Machine-learning estimates for possibly hypothetical materials (not calculations)

Crystal	Space group	System	Theory	Remark	Result
Y6AlInTe12	C2/c, no. 15	(110) slab	an ML model of the study of adsorption in HSE06+D4 (starting from r²SCAN+rVV10's structures)	-	S adsorption energy (HSE06+D4) -0.74 eV
amorphous SiO2/HfO2 with an oxide layer of 50% Li and 50% Y	-	-	ML-r²SCAN	a learned potential made the glass; this method failed a lab check; the HfO2 is largely crystalline	threshold voltage shift -0.668 V
Y3Mg7Si3Ni4Sn6	P-3m1, no. 164	-	ML-r²SCAN	-	estimated bandgap 0.00 eV
Tl(0001)–Ta2O5(110) (B-type pentoxide structure) interface	-	-	ML-r²SCAN+rVV10	this method failed a lab check	work of separation (WoS) 0.62 J/m^2
Cs2MgO2	Pbcn, no. 60	-	ML-r²SCAN	-	static εr 12.5
CuTe(001) [Pmmn]/KLuS2(0001) [R-3m] stack	-	-	ML-r²SCAN+rVV10 with HSE06 band edges	this method failed a lab check	Ec − EF at the interface 3.07 eV
Nb(110)–La2SiO5(−101) (X1 oxyorthosilicate structure) interface	-	-	ML-r²SCAN+rVV10 with HSE06 band edges	-	Ec − EF at the interface 1.94 eV
Zr solute in Rh at 750 K	-	-	ML-r²SCAN	-	Gibbs free energy of grain boundary segregation -0.54 eV
Ca2RhO5	Pnma	-	ML-HSE	-	clamped-ion dielectric permittivity ε(∞) 7.57
C2/c BiVO4(010) on C2/c LuNbO4(010)	-	-	ML-r²SCAN+rVV10 with HSE06 band edges	-	valence band discontinuity ΔEv (positive if higher in BiVO4) 0.86 eV
TiCu/Ge(111)	-	-	ML-r²SCAN with HSE06 band edges	this method failed a lab check	Ec − EF at the interface 0.46 eV
Na2CaAl2O2N2	P42/m	(100) surface	ML-r²SCAN	-	valence band maximum below the vacuum level 2.31 eV
SrSnO3/KTa0.5Nb0.5O3 heterostructure, pseudomorphic on Y0.5Bi0.5Sc0.25Lu0.75O3(001)	-	-	an ML model of a dielectric-dependent hybrid + spin-orbit coupling	this method failed a lab check	valence band discontinuity ΔEv (positive if higher in SrSnO3) -0.64 eV
amorphous Zr45N30Hf25 oxide	-	-	ML-r²SCAN	a learned potential made the glass	dielectric constant κ (static) 19.0
LaTiSi	P4/nmm	-	ML-r²SCAN	-	compression modulus 67 GPa
NbAu3Al2	P-3m1, no. 164	(0001) slab	an ML model of the study of adsorption in HSE06+D4 (starting from r²SCAN+rVV10's structures)	-	HSE06-D4 adsorption energy of CO -0.74 eV
Rh7Ir2	P-1, no. 2	(01-1) slab	ML-r²SCAN+rVV10	-	surface formation energy 2.97 J/m^2
Be2Al3As3Te2	R3m, no. 160	at 300 K	ML-r²SCAN	-	monoisotopic lattice thermal conductivity 46 W m⁻¹ K⁻¹
amorphous Hf93Zr7 oxynitride with 33% N	-	-	ML-r²SCAN+rVV10	a learned potential made the glass	mass density ρm 9.66 g cm⁻³
Ra2P	I-42d, no. 122	(102) slab	ML-r²SCAN	-	WF 2.14 eV
Rh2AgSn2	P-1	-	ML-PBEsol + spin-orbit coupling	-	electrical resistivity at 300 K 25.1 μΩ·cm
Al0.5Ga0.5P0.8125Sb0.1875/Al0.1875Ga0.8125As heterostructure, pseudomorphic on In0.6875Al0.3125P(001)	-	-	ML-HSE06 + spin-orbit coupling	this method failed a lab check	conduction band discontinuity ΔEc (positive if higher in Al0.1875Ga0.8125As) 0.02 eV
YIn3/4H-SiC(000-1)	-	-	ML-r²SCAN	-	interface energy 1.45 J/m^2
MnZrO3	R-3, no. 148	(10-17) slab, from the bulk band edges	ML-r²SCAN+U	-	valence band maximum below the vacuum level 5.82 eV